Estimated by a model fitted to DFT

## orthorhombic HfTe5(010) deposited on cubic K2PdCl6(111)
ML-estimated r²SCAN+rVV10 results
remark: this method failed a lab check: work of separation
work of separation: 0.2 J m⁻²

## bcc W(100) deposited on cubic CsCl(100)
ML-estimated r²SCAN+rVV10 results
remark: this method failed a lab check: work of separation
work of separation: 0.79 J m⁻²

## L12 ScRh3(110) deposited on hexagonal ScB2(10-11)
ML-estimated r²SCAN+rVV10 results
work of separation: 4.13 J m⁻²

## P42/m La2Pd2O5(100) on P63mc ZnO(0001)A
ML-estimated r²SCAN+rVV10 results
work of separation: 1.58 J m⁻²

## monoclinic SrNb2O6(010) deposited on orthorhombic LaFeO3(100)
ML-estimated r²SCAN+rVV10 results
work of separation: 1.8 J m⁻²

## rhombohedral LiPb(11-20) deposited on cubic Ca(111)
ML-estimated r²SCAN+rVV10 results
work of separation: 1.33 J m⁻²

## tetragonal TiSb2(101) deposited on cubic CaTe(100)
ML-estimated r²SCAN+rVV10 results
remark: this method failed a lab check: work of separation
work of separation: 0.67 J m⁻²

## tetragonal NbP(001) deposited on tetragonal ZrS(001)
ML-estimated r²SCAN+rVV10 results
work of separation: 2.67 J m⁻²

## hexagonal Hf(0001) deposited on tetragonal Cr5B3(101)
ML-estimated r²SCAN+rVV10 results
work of separation: 5.52 J m⁻²

## cubic TiW(100) [bcc (100)] deposited on trigonal PtS2(0001)
ML-estimated r²SCAN+rVV10 results
remark: this method failed a lab check: work of separation
work of separation: 3.74 J m⁻²

## Pnnm Zr2Se(100) on Cc Cu2GeS3(010)
ML-estimated r²SCAN+rVV10 results
remark: this method failed a lab check: work of separation
work of separation: 1.86 J m⁻²

## cubic PmPo(100) deposited on cubic CoSi(100)
ML-estimated r²SCAN+rVV10 results
work of separation: 2.27 J m⁻²

## cubic HfB12(100) deposited on orthorhombic TlF(100)
ML-estimated r²SCAN+rVV10 results
remark: this method failed a lab check: work of separation
work of separation: 0.62 J m⁻²

## cubic YPt3(100) deposited on cubic RbF(100)
ML-estimated r²SCAN+rVV10 results
remark: this method failed a lab check: work of separation
work of separation: 1 J m⁻²

## Pnma YF3(010) on I-42d ZnSnSb2(110)
ML-estimated r²SCAN+rVV10 results
work of separation: 0.3 J m⁻²

## β-Ta2N(0001) deposited on rhombohedral ZrCl2(0001)
ML-estimated r²SCAN+rVV10 results
remark: this method failed a lab check: work of separation
work of separation: 0.27 J m⁻²

## CsCl-type HoHg(111) deposited on cubic TiIr3(100)
ML-estimated r²SCAN+rVV10 results
work of separation: 3.98 J m⁻²

## cubic TiIr3(110) deposited on tetragonal Ir3Si(110)
ML-estimated r²SCAN+rVV10 results
work of separation: 5.25 J m⁻²

## orthorhombic NiSi(001) deposited on cubic Fe(110)
ML-estimated r²SCAN+rVV10 results
work of separation: 3.69 J m⁻²

## TaN(10-11) [P-62m] deposited on D03 LaMg3(100)
ML-estimated r²SCAN+rVV10 results
work of separation: 2.52 J m⁻²

## cubic V3Sb(110) deposited on TaN(11-20) [P-6m2]
ML-estimated r²SCAN+rVV10 results
work of separation: 5.13 J m⁻²

## I-4 Ni3P(101) on Pbcn FeAl3Si2(110)
ML-estimated r²SCAN+rVV10 results
work of separation: 3.56 J m⁻²

## tetragonal Ba3SiO5(001) deposited on post-perovskite CaPtO3(110)
ML-estimated r²SCAN+rVV10 results
work of separation: 1.43 J m⁻²

## Pnma SrRuO3(100) on P63/mmc WS2(0001)
ML-estimated r²SCAN+rVV10 results
remark: this method failed a lab check: work of separation
work of separation: 0.8 J m⁻²